ML-r2SCAN with HSE06 band edges predicts that a K atom occupying a Ba lattice site in BaSr₂UO₆ [Pc] (defect formation energy minimized over growth conditions) (remark: further charges may be stable) has a midgap formation energy of 0.06 eV.
ML-r2SCAN with HSE06 band edges gives a Te atom occupying a H lattice site in Sr₂B₅O₉(OH)·H₂O [P1] (defect formation energy minimized over growth conditions) (remark: further charges may be stable) a midgap formation energy of 3.12 eV.
ML-r2SCAN+rVV10 with HSE06 band edges predicts that Gd on Ga's site in GaAlAs2 [P-4m2] (in the growth that favours it most) (remark: further charges may be stable) has a midgap formation energy of 2.13 eV.
ML-r2SCAN+rVV10 with HSE06 band edges gives a vacant S site in ordered Hg₀.₅Zn₀.₅S [Cm] (defect formation energy minimized over growth conditions) (remark: further charges may be stable) a midgap formation energy of 1.18 eV.
an ML model of the study of a defect (r2SCAN+rVV10, against HSE06's band edges) gives F on Se's site in CsInSe2 [C2/c] (remark: further charges may be stable) a ΔEf of the defect at midgap under optimal growth conditions for its formation of 1.04 eV.
ML-r2SCAN with HSE06 band edges gives a Sb atom occupying a Sn lattice site in Cu₂CdSnSe₃S [Cm] (defect formation energy minimized over growth conditions) (remark: further charges may be stable) a midgap formation energy of 0.65 eV.
ML-r2SCAN with HSE06 band edges gives a vacant Sc site in ScCuSe₂ [R-3m] (defect formation energy minimized over growth conditions) (remark: further charges may be stable) a midgap formation energy of 0.64 eV.
an ML model of the study of a defect (r2SCAN, against HSE06's band edges) gives a Zn atom occupying a Si lattice site in Y₂SiO₅ [C2/c] (remark: further charges may be stable) a ΔEf of the defect at midgap under optimal growth conditions for its formation of 1.29 eV.
ML-r2SCAN with HSE06 band edges predicts that interstitial H in GaPSe4 [P21/c] (in the growth that favours it most) (remark: further charges may be stable) has a midgap formation energy of 1.49 eV.
ML-r2SCAN with HSE06 band edges gives a vacant S site in CaBi₂S₄ [Pnma] (defect formation energy minimized over growth conditions) (remark: further charges may be stable) a midgap formation energy of 0.70 eV.
ML-r2SCAN with HSE06 band edges predicts that B on Se's site in CuZn2GaSe4 [I-42m] (in the growth that favours it most) (remark: further charges may be stable) has a midgap formation energy of 2.91 eV.
ML-r2SCAN+rVV10 with HSE06 band edges predicts that a W atom occupying a Sb lattice site in Ag₃SbSe₂S₂ [C2] (defect formation energy minimized over growth conditions) (remark: further charges may be stable) has a midgap formation energy of 1.12 eV.
ML-r2SCAN+rVV10 with HSE06 band edges gives Se on the Mg site in ordered Mg₀.₅Zn₀.₅Se [Pmn2₁] (defect formation energy minimized over growth conditions) (remark: further charges may be stable) a midgap formation energy of 1.54 eV.
ML-r2SCAN with HSE06 band edges gives interstitial H in MgAl₂C₂ [P-3m1] (defect formation energy minimized over growth conditions) (remark: further charges may be stable) a midgap formation energy of 1.66 eV.
ML-r2SCAN with HSE06 band edges gives a Ni atom occupying a Ga lattice site in AgGaSe₂ [I-42d] (defect formation energy minimized over growth conditions) (remark: further charges may be stable) a midgap formation energy of 0.61 eV.
an ML model of the study of a defect (r2SCAN, against HSE06's band edges) predicts that interstitial Pt in Tm₂Te₃ [Fddd] (remark: further charges may be stable) has a ΔEf of the defect at midgap under optimal growth conditions for its formation of 1.32 eV.
ML-r2SCAN with HSE06 band edges predicts that Al on the Ta site in SrAlTaO₅ [P-1] (defect formation energy minimized over growth conditions) (remark: further charges may be stable) has a midgap formation energy of 1.29 eV.
an ML model of the study of a defect (r2SCAN+rVV10, against HSE06's band edges) gives an Al atom occupying a Ge lattice site in ordered BeSn₀.₅Ge₀.₅Sb₂ [I-4] (remark: further charges may be stable) a ΔEf of the defect at midgap under optimal growth conditions for its formation of -0.03 eV.
ML-r2SCAN with HSE06 band edges predicts that a Ti atom occupying a Nb lattice site in Ba₂GaNbO₆ [Fm-3m] (defect formation energy minimized over growth conditions) (remark: further charges may be stable) has a midgap formation energy of -0.73 eV.
ML-r2SCAN+rVV10 with HSE06 band edges gives N on Se's site in YBiSe3 [P21/m] (in the growth that favours it most) (remark: further charges may be stable) a midgap formation energy of 2.04 eV.
an ML model of the study of a defect (r2SCAN, against HSE06's band edges) predicts that interstitial C in Ca3SnTe4 [Pm-3m] (remark: further charges may be stable) has a ΔEf of the defect at midgap under optimal growth conditions for its formation of 4.02 eV.
ML-r2SCAN with HSE06 band edges predicts that a vacant Pb site in TiPb₂O₄ [P4₂/mbc] (defect formation energy minimized over growth conditions) (remark: further charges may be stable) has a midgap formation energy of 1.24 eV.
ML-r2SCAN with HSE06 band edges predicts that a Dy atom occupying a Mg lattice site in MgGa₂SiN₄ [I-42m] (defect formation energy minimized over growth conditions) (remark: further charges may be stable) has a midgap formation energy of 1.13 eV.
an ML model of the study of a defect (r2SCAN+rVV10, against HSE06's band edges) gives interstitial Na in BiInTe₃ [P2₁/m] (remark: further charges may be stable) a ΔEf of the defect at midgap under optimal growth conditions for its formation of 0.10 eV.
ML-r2SCAN with HSE06 band edges predicts that Tb on Ca's site in CaH2 [Pnma] (in the growth that favours it most) (remark: further charges may be stable) has a midgap formation energy of -0.67 eV.
ML-r2SCAN with HSE06 band edges predicts that a La atom occupying a Sr lattice site in ordered Sr₀.₂Ca₀.₈O [C2/m] (defect formation energy minimized over growth conditions) (remark: further charges may be stable) has a midgap formation energy of -1.38 eV.
ML-r2SCAN with HSE06 band edges predicts that a Tm atom occupying a Ca lattice site in Ca₃Ga₂P₄ [C2/c] (defect formation energy minimized over growth conditions) (remark: further charges may be stable) has a midgap formation energy of 0.94 eV.
ML-r2SCAN+rVV10 with HSE06 band edges gives interstitial Zn in Tl₂Zn₃S₄ [C222] (defect formation energy minimized over growth conditions) (remark: further charges may be stable) a midgap formation energy of 1.71 eV.
an ML model of the study of a defect (r2SCAN, against HSE06's band edges, with one trapped carrier's self-interaction removed) gives interstitial B in YBiAl2O6 [Pmc21] (remark: further charges may be stable) a ΔEf of the defect at midgap under optimal growth conditions for its formation of 4.36 eV.
an ML model of the study of a defect (r2SCAN, against HSE06's band edges) predicts that Pd on Si's site in SiO2 [P43212] (remark: further charges may be stable) has a ΔEf of the defect at midgap under optimal growth conditions for its formation of 3.91 eV.
ML-r2SCAN+rVV10 with HSE06 band edges predicts that a vacant In site in BaIn₂Se₄ [Fddd] (defect formation energy minimized over growth conditions) (remark: further charges may be stable) has a midgap formation energy of 1.90 eV.
ML-r2SCAN with HSE06 band edges predicts that O on N's site in Be3N2 [R-3c] (in the growth that favours it most) (remark: further charges may be stable) has a midgap formation energy of 0.21 eV.